At the ML-DFT-r2SCAN level, orthorhombic S<sub>3</sub>Si<sub>4</sub>Sr (#63) shows a CBM effective mass of 0.3 mₑ.

According to ML-DFT-r2SCAN, TlScN2 (R-3m) (remark: without LO-TO splitting) has a highest Γ-point phonon frequency of 573 cm-1.

At the ML-r2SCAN+rVV10 with HSE06 band edges level, a P6<sub>3</sub>mc GaN(11-20)/R-3m CaCN<sub>2</sub>(01-12) junction shows a valence band offset ΔE<sub>v</sub> (positive if lower in CaCN<sub>2</sub>) of 0.1 eV.

At the ML-r2SCAN+rVV10 level, rhombohedral ordered Cd<sub>0.8</sub>Zn<sub>0.2</sub>Te<sub>0.4</sub>Se<sub>0.6</sub>(0001) surface (#160) shows a valence band maximum below the vacuum level of 5.5 eV.

At the ML-DFT-r2SCAN level, tetragonal ordered Sr<sub>0.5</sub>Ca<sub>0.5</sub>B<sub>2</sub>C<sub>2</sub> (#127) shows an incompressibility of 140 GPa.

According to ML-r2SCAN+rVV10 with HSE06 band edges, CoAl(110) on NaTaO3(010) (orthorhombic perovskite structure) has an n-type SBH of 0.4 eV.

At the ML-HSE06 with spin–orbit coupling level, the junction between ZnS<sub>1−x</sub>Te<sub>x</sub> (x = 0.6875) and InAs on a (110) InP substrate (remark: this method failed a lab check) shows a conduction band offset ΔE<sub>c</sub> (positive if lower in ZnS<sub>0.3125</sub>Te<sub>0.6875</sub>) of -1.0 eV.

According to ML-DFT-HSE06, the (10-1) surface of Y2Te3 (Cc) (from the bulk band edges) has a valence band maximum below the vacuum level of 5.3 eV.